Machine-learning estimates, not calculations

compound & symmetry & case & method & remark & result \\
\hline
hexagonal La2O3 & P-3m1 & Be_La substitutional defect paired with one Al atom in place of a host La atom at nearest-neighbour distance & surrogate HSE06 & - & pair binding energy (Al_La(0) + Be_La(+1) → Al_La–Be_La(+1)) 0.55 eV \\
wurtzite AlN & - & Sn on Al's site next to Zr on Al's site & ML-estimated HSE06 & - & binding energy (positive if they attract) (Sn_Al(+1) + Zr_Al(+1) → Sn_Al–Zr_Al(+2)) -0.55 eV \\
bixbyite In2O3 & - & tantalum atom occupying an indium site next to tungsten at an indium site & ML-HSE06 & - & pair binding energy (Ta_In(+2) + W_In(+3) + e⁻ → Ta_In–W_In(+4)) -1.14 eV \\
InGaZnO4 & P2/m & nearest-neighbor pair of substitutional Sr on the In sublattice and Li at a Zn site, an ordered alloy & estimated HSE06 & shallow levels aren't counted & +2/+1 ionization level above the VBM 0 eV \\
zinc-blende SiGe & F-43m & nearest-neighbor pair of a Ge atom at an interstitial site and S at a Ge site, an ordered alloy & estimated HSE06 & shallow levels aren't counted & (+1/0) level measured from the valence band maximum 0.32 eV \\
ZnS & F-43m & interstitially diffusing Si carrying total charge +2, zinc-blende & ML-estimated r2SCAN & - & long-range migration barrier 0.89 eV \\
monoclinic HfO2 & - & Ti replacing a Hf atom beside a Li atom occupying a Hf site & ML-estimated HSE06 & shallow levels aren't counted & thermodynamic charge transition level (-3/-4) from the valence band 4.62 eV \\
diamond cubic elemental silicon & Fd-3m & defect pair of a substitutional Se impurity and the vanadium interstitial & ML-HSE06 & - & E_b ((Se(Si)–vanadium(i))^{2+} formed from Se(Si)^{+} + vanadium(i)^{+}, energy cost of separating the pair) 0.45 eV \\
C & - & substitutional Br on the C sublattice diffusing with a C vacancy in the -1 charge state, diamond-cubic & surrogate HSE06 & - & activation energy for migration 8.33 eV \\
4H-SiC & P63mc & N_Si-Te_C complex & surrogate HSE06 & shallow levels aren't counted & +1/0 level relative to the VBM 2.67 eV \\
zinc-blende InP & - & I on the P site paired with a P vacancy in the +3 charge state & estimated r2SCAN & - & migration enthalpy 2.42 eV \\
diamond-cubic Ge & Fd-3m & extra Cr atom between lattice sites next to Se substituting for Ge & ML-estimated HSE06 & shallow levels aren't counted & ε(+2/+1) referenced to the valence band edge 0.55 eV \\
zinc-blende GaP & F-43m & Cd_Ga-Nb_Ga pair & ML-predicted HSE06 & - & association energy for Cd_Ga(-1) + Nb_Ga(0) → Cd_Ga–Nb_Ga(-1) 0.1 eV \\
monoclinic ZrO2 & P21/c & Mg_Zr-Te_O pair & ML-HSE06 & - & binding energy for E_F pinned at the host's own trapped hole's level 2.88 eV \\
α-quartz SiO2 & - & complex of calcium at a silicon site and zirconium substituting for silicon & surrogate HSE06 & - & binding energy (attraction positive) for Ca_Si(-2) + Zr_Si(0) → Ca_Si–Zr_Si(-2) 0 eV \\
wurtzite GaN & - & Co_i defect with the F-on-N substitution as its nearest neighbour & ML-predicted HSE06 & shallow levels aren't counted & thermodynamic charge transition level (+4/+3) from the valence band 0.56 eV \\
cubic Y2O3 & Ia-3 & nearest-neighbor pair of a V_Y vacancy and a Fe atom occupying an Y site & estimated HSE06 & - & neutral complex dissociation energy 0.8 eV \\
α-Al2O3 & - & vacancy-assisted I on O sites (with V_O) in charge state +3 & ML-estimated HSE06 & - & hopping barrier for long-range diffusion 2.94 eV \\
β-Ga2O3 & - & interstitial Na beside Cu at a Ga site & ML-HSE06 & shallow levels aren't counted & thermodynamic +1/0 level above the valence band 1.26 eV \\
tetragonal SrTiO3 & - & complex of Ga on the O site and a Ga atom occupying a Sr site & ML-predicted HSE06 & - & complex binding energy for total charge +4 1.04 eV \\
cuprite Cu2O & - & interstitial Co next to substitutional As on the O site & ML-HSE06 & - & fixed-charge binding energy (q = +1) 1.23 eV \\
zircon-type HfSiO4 & - & S_O-Y_Si pair & surrogate HSE06 & shallow levels aren't counted & distance of the +1/-1 level below the conduction band 4.69 eV \\
alpha-quartz GeO2 & P3121 & C on Ge's site next to interstitial vanadium (V, which isn't a vacancy) & ML-HSE06 & - & pair binding energy for C_Ge^0 + vanadium_i^+2 → (C_Ge-vanadium_i)^+2 (positive = bound) 1.32 eV \\
rutile SnO2 & P42/mnm & Ge_Sn-In_Sn complex & estimated HSE06 & - & binding energy (positive if they attract) (Ge_Sn(+1) + In_Sn(0) → Ge_Sn–In_Sn(+1)) 0.35 eV \\
AlAs & - & vacancy-mediated F_As (V_As partner) with charge -1, zinc-blende & ML-predicted r2SCAN & - & long-range migration barrier 2.51 eV \\
Si2N2O & Cmc21 & migration of interstitial Mo, orthorhombic, charge +1 & ML-r2SCAN & - & migration enthalpy 0.53 eV \\
Hf0.5Zr0.5O2 in hafnia's polar orthorhombic form, with Hf and Zr in alternate (001) planes & - & Re_Zr-V_Zr pair & ML-estimated HSE06 & - & binding energy associated with Re_Zr(+3) + v_Zr(-4) → Re_Zr–v_Zr(-1) 2.49 eV \\
zinc-blende GaAs & - & one As atom in place of a host Ga atom adjacent to W on the Ga sublattice & ML-predicted HSE06 & shallow levels aren't counted & E_C − ε(+3/+2) 1.18 eV \\